Surrogate-model predictions

crystal & theory & remark & work of separation [J/m²] \\
\hline
ScTe (10-13) grown on Bi$_2$Se$_3$ (0001) & ML-estimated r2SCAN+rVV10 & this method failed a lab check: work of separation & 1.42 \\
FeSn (20-21) grown on Pm (0001) & ML-estimated r2SCAN+rVV10 & - & 2.47 \\
BaAgSb (0001) grown on Ba$_3$V$_2$O$_8$ (0001) & ML-estimated r2SCAN+rVV10 & - & 0.74 \\
LiGa (110) grown on SrBiO$_3$ (010) & ML-estimated r2SCAN+rVV10 & this method failed a lab check: work of separation & 2.82 \\
ZrB$_2$ (10-11) grown on TlBr (110) & ML-estimated r2SCAN+rVV10 & this method failed a lab check: work of separation & 0.97 \\
Re (0001) deposited on Al$_2$SiO$_5$ (101) (andalusite structure) & ML-estimated r2SCAN+rVV10 & this method failed a lab check: a work of adhesion's change between two substrates & 1.05 \\
Cu (110) grown on TlAlF$_4$ (001) & ML-estimated r2SCAN+rVV10 & this method failed a lab check: work of separation & 0.44 \\
Pb (111) deposited on MgWO$_4$ (010) (wolframite structure) & ML-estimated r2SCAN+rVV10 & this method failed a lab check: a work of adhesion's change between two substrates & 0.39 \\
AlTi$_4$N$_3$ (0001) grown on KCl (100) & ML-estimated r2SCAN+rVV10 & this method failed a lab check: work of separation & 0.45 \\
ErSb (100) grown on Au (110) & ML-estimated r2SCAN+rVV10 & - & 1.88 \\
La (001) deposited on TiN (001) (rock salt structure) & ML-estimated r2SCAN+rVV10 & this method has passed no lab check, and failed one on pairs that react & 1.56 \\
Au (001) deposited on WO$_2$ (111) (tugarinovite structure) & ML-estimated r2SCAN+rVV10 & this method has passed no lab check, and failed one on pairs that react & 1.58 \\